crystal & space group & system & theory & remark & result \\
\hline
NiPm$_{2}$Si$_{3}$ & Fmmm & (010) facet & ML-RPBE & - & CO adsorption energy (RPBE) -1.45 eV \\
AuNi$_{3}$Zr$_{2}$ & Pm & - & ML-r2SCAN & - & modulus of elasticity in shear 54 GPa \\
ScLiO$_{2}$ & P6$_{3}$/mmc & - & ML-HSEsol & - & estimated bandgap 5.57 eV \\
ordered Ba$_{0.5}$Ca$_{0.5}$Se & R-3m & T/K = 300 & ML-r2SCAN+rVV10 & - & isotopically pure lattice thermal conductivity 5.3 W/m-K \\
amorphous Ga$_{2}$O$_{3}$-B$_{2}$O$_{3}$-La$_{2}$O$_{3}$ (molar ratio 69:18:13) & - & - & ML-r2SCAN with HSE06's shift & a learned potential made the glass; this method failed a lab check & estimated Tauc band gap 4.39 eV \\
La$_{3}$AlGeAu$_{16}$ & Pm & - & ML-r2SCAN & - & bulk modulus B$_{0}$ 107 GPa \\
amorphous HfO$_{0.49}$N & - & - & ML-r2SCAN+rVV10 & a learned potential made the glass & density 10.29 g/cm^3 \\
Al$_{2}$Ca$_{4}$Si$_{2}$O$_{11}$ & C2 & nitrogen incorporated on the oxygen sublattice, defect formation energy minimized over growth conditions & ML-r2SCAN with HSE06 band edges & further charges may be stable & defect formation energy with E$_{F}$ halfway between the VBM and CBM 0.82 eV \\
ZnZr4S8 & R-3m & neutral Zn vacancy, Zn-rich & ML-r2SCAN & - & E$_{form}$ 0.41 eV \\
cubic SiC$_{2}$N$_{4}$ (110)/triclinic Ca$_{2}$V$_{2}$O$_{7}$ (001) junction & - & - & ML-r2SCAN+rVV10 with HSE06 band edges & - & band offset VBM(film) − VBM(substrate) 0.97 eV \\
SnZnCu$_{2}$S$_{4}$ & I-42m & (001) facet & ML-r2SCAN+rVV10 & - & ionization energy 5.02 eV \\
C$_{8}$H$_{16}$MnN$_{8}$O$_{6}$ & P2$_{1}$/m & carbon monovacancy, defect formation energy minimized over growth conditions & ML-r2SCAN with HSE06 band edges & further charges may be stable & defect formation energy with E$_{F}$ halfway between the VBM and CBM 1.11 eV \\
Bi4Se2S & R-3m & - & ML-r2SCAN+D4 & - & formation energy from the elements -0.30 eV per atom \\
In$_{0.3125}$Ga$_{0.6875}$As$_{0.3125}$Sb$_{0.6875}$/In$_{x}$Ga$_{1-x}$Sb (x = 0.3125) heterostructure, coherently strained to (001)-oriented InAs & - & - & ML-HSE06 + spin-orbit coupling & this method failed a lab check & band offset VBM(first layer) − VBM(second layer) -0.23 eV \\
PtIrFeTi & F-43m & - & ML-TASK & - & estimated bandgap 0.00 eV \\
amorphous W$_{82}$Al$_{13}$Pb$_{5}$ & - & - & ML-r2SCAN & a learned potential made the glass & density 16.11 g/cm^3 \\